compound & space group & system & theory & remark & result \\
\hline
La2Ni4InSn3 & P-4m2 & - & ML-r2SCAN & - & bulk modulus 101 GPa \\
Zn$_2$MgBaSCl$_7$ & C2/m & - & ML-r2SCAN+rVV10 & - & formation enthalpy -1.85 eV per atom \\
ScCaAs & I4/mmm & (001) face & ML-r2SCAN & - & work function 2.02 eV \\
Sc2HfS5 & Pnma & - & ML-r2SCAN+rVV10 & - & κ$_L$ (avg., isotopically pure, 300 K, r2SCAN-BTE) 3.2 W/(m K) \\
ZnZr$_6$O$_2$F$_{22}$ & P6$_3$mc & - & ML-r2SCAN & - & electron band mass 25.0 m_e \\
Ti$_8$SrBa$_7$O$_{24}$ & I4mm & barium-on-strontium antisite defect ($\mathrm{Ba_{Sr}}$) & ML-HSE06 & further charges may be stable & E(0/+1) - E$_{VBM}$ 0.29 eV \\
Y2Pt2O7 & P21/m & - & ML-r2SCAN & without LO-TO splitting & ω$_{max}$(Γ) 690 cm^-1 \\
IrFe$_2$Sc$_8$ & C2/m & - & ML-r2SCAN & - & plasma energy 1.60 eV \\
solid solution of silicon in cobalt at a temperature of 650 K & - & - & ML-r2SCAN & - & free energy of grain boundary segregation -0.28 eV \\
Au$_2$Ag$_5$Pd$_2$ & P$\bar{1}$ & - & ML-r2SCAN & - & plasma energy 6.47 eV \\
AlZn$_5$Zr$_6$ & Immm & (011) face & ML-r2SCAN & - & work function 3.80 eV \\
Ir$_2$Ba$_3$H$_{12}$ & P$\bar{3}$m1 & - & ML-r2SCAN & - & static dielectric constant κ 10.7 \\